Machine-learning estimates, not calculations

crystal; space group; system; method; remark; result
carborundum; F-43m; Si-vacancy-assisted migration of Si-site Mn, 3C, -2 charge state; estimated HSE06; -; migration barrier 3.86 eV
zirconium(IV) oxide; P4_2/nmc; migration of the Ti interstitial, tetragonal, neutral; ML-HSE06; -; migration barrier 1.7 eV
alpha-aluminum(III) oxide; -; substitutional Hf impurity at the Al site next to an interstitial vanadium atom; estimated HSE06; -; association energy for Fermi level at the conduction band minimum (positive means attraction) 1.8 eV
hafnium(IV) oxide; Pca2_1; Hf-vacancy-assisted migration of Hf-site P, polar orthorhombic, -3 charge state; ML-estimated r2SCAN; -; migration barrier 3.39 eV
diamond cubic elemental silicon; Fd-3m; substitutional Ge impurity next to a substitutional O impurity (Ge_Si–O_Si); estimated HSE06; shallow levels aren't counted; (2+/+) defect level above the top of the valence band 0.15 eV
ordered Hf0.5Zr0.5O2; Pc; migration of the Fe interstitial, ordered ferroelectric, +1 charge state; ML-r2SCAN; -; migration barrier 1.94 eV